Output of a DFT surrogate for possibly hypothetical materials:

ML-r2SCAN+rVV10 gives Ba3H5I (space group P-6m2) a bulk modulus K of 32.6 GPa. ML-GGA-PBEsol gives Sc22MnB7N9 (space group P4/mbm) a ΔHf of -1.15 eV atom⁻¹. ML-r2SCAN, quasi-harmonic to first order predicts that Mg₃Rh₂Pd (space group P4/mmm) has a direction-averaged linear expansion coefficient αL(300 K) computed with the r2SCAN functional of 12.2 ppm/K. ML-HSE predicts that AgCoO₂ (silver cobaltite) (space group Cmce) has a clamped-ion dielectric permittivity ε(∞) of 7.07. ML-r2SCAN with HSE06 band edges predicts that As-site Mo in BaZn₂As₂ (space group Pnma) (in the growth regime where the defect forms most readily) (remark: further charges may be stable) has a defect formation energy at mid-gap of 2.89 eV. ML-r2SCAN+rVV10 predicts that Tl₂ZrS₃ (space group Pmn2₁) has a mh of 0.50 mₑ. ML-r2SCAN, quasi-harmonic to first order gives K₃RbLi₁₂Ti₂Ir₂O₁₆ (space group C2) a direction-averaged linear expansion coefficient αL(300 K) computed with the r2SCAN functional of 16.2 ppm/K. ML-r2SCAN+rVV10 gives monolayer ZrS3 on Sn(101) an ideal work of separation (unrelaxed) of 0.34 J/m². an ML model of a learned potential predicts that amorphous germanium-arsenic-selenium (26 at.% Ge, 30 at.% As and 44 at.% Se) has a specific mass of 4.39 g/cm^3. ML-DD-RSH-CAM gives O-site N in Ga₂(SeO₃)₂(SeO₄) (space group I4/m) (remark: further charges may be stable) a charge-state transition level (1-/0) referenced to the VBM of 3.83 eV. ML-HSE06+SOC gives the junction between GaSb and In₀.₂₅Al₀.₇₅As₀.₁₂₅Sb₀.₈₇₅ (substrate: InAs(001)) (remark: this method failed a lab check) a ΔEc (In₀.₂₅Al₀.₇₅As₀.₁₂₅Sb₀.₈₇₅ relative to GaSb) of 0.41 eV. ML-HSE gives H vacancy in C17H9F4N (space group P-1) (remark: further charges may be stable) a charge-state transition level (1-/0) referenced to the VBM of 3.52 eV. ML-r2SCAN on a learned potential's paths gives Ba vacancy hopping in Ba₅V₅O₁₄ (space group C2) (ion charge: 1, path: the easiest) a diffusion barrier of 1.70 eV. ML-r2SCAN with HSE06's shift gives amorphous Si/Y-doped ZrO₂ (13 cation % Si and 7 cation % Y) (remark: a learned potential made the glass; this method failed a lab check) an estimated Tauc optical gap of 5.21 eV. an ML model of a dielectric-dependent hybrid+SOC predicts that the junction between KₓNa₁₋ₓNbO₃ (x = 0.5) and NaNbO₃ (substrate: KTa₀.₂₅Nb₀.₇₅O₃(001)) (remark: this method failed a lab check) has a ΔEv (K₀.₅Na₀.₅NbO₃ relative to NaNbO₃) of 0.02 eV. ML-r²SCAN gives Cs₃Al(PO₄)₂ (space group P-3m1) a clamped-ion dielectric permittivity ε(∞) of 2.70. ML-r2SCAN+rVV10 gives amorphous nickel-carbon-nitrogen-hydrogen (12 at.% Ni, 66 at.% C, 6 at.% N and 16 at.% H, 2.179 g/cm3) (remark: a learned potential made the glass) an E-modulus of 195 GPa. ML-r²SCAN gives a dilute Al solute in Ti (space group P63/mmc) a solution energy relative to the elemental solute of -1.01 eV. ML-r²SCAN gives largely disordered LaMg deposited on amorphous HfO₂, with 2 O/nm² at the interface (remark: a learned potential made the glass; this method failed a lab check) a gate electrode EWF of 3.30 eV. ML-r²SCAN predicts that BaSr2Ti2GeO9 (space group P4/mmm) has a rigidity modulus of 120 GPa. ML-r2SCAN+rVV10 predicts that Cu2Zn3S4 (space group C2) has an electron band mass of 0.194 mₑ. ML-r²SCAN gives CuAl2 on ZnTe(001) an interface energy per unit area of 0.86 J/m². ML-r²SCAN predicts that Rh6PtGa5 (space group Cmmm) has an estimated band-gap energy of 0.00 eV. ML-r²SCAN predicts that paired Sn-on-Pt and Pt-on-Sn antisites in Sc₂PtSn₂ (space group C2/m) (charge: 0) has an energy cost of swapping two nearby atoms of 1.35 eV. ML-r²SCAN predicts that a dilute Ga solute in Mo (space group Im-3m) has a solution energy relative to the elemental solute of -0.22 eV. ML-r²SCAN gives the (110) face of Rh₂GeGa (space group Fm-3m) a work function φ of 4.80 eV. ML-r2SCAN with HSE06's shift predicts that amorphous Ga58Zn21Sn15Ni6 oxide (remark: a learned potential made the glass; this method failed a lab check) has an estimated Tauc optical gap of 2.82 eV. ML-r²SCAN predicts that the (111) face of TiAgZn (space group Pnma) has a surface energy σ of 1.49 J/m². ML-r²SCAN gives the (103) face of GdTiO₂N (space group I2₁2₁2₁) a valence band maximum below the vacuum level of 5.26 eV. ML-GGA-PBEsol gives the (201) face of Ca₆RhSn (space group Pm-3) a work function φ of 2.91 eV. ML-HSE06+SOC gives the junction between GaAs₁₋ₓSbₓ (x = 0.4375) and InAs₁₋ₓPₓ (x = 0.875) (substrate: GaAs(001)) (remark: this method failed a lab check) a ΔEv (GaAs₀.₅₆₂₅Sb₀.₄₃₇₅ relative to InAs₀.₁₂₅P₀.₈₇₅) of 0.76 eV. ML-r2SCANh gives Na₈CaMg₄Zn₃P₈ (space group C2/m) a static dielectric constant of 15.1.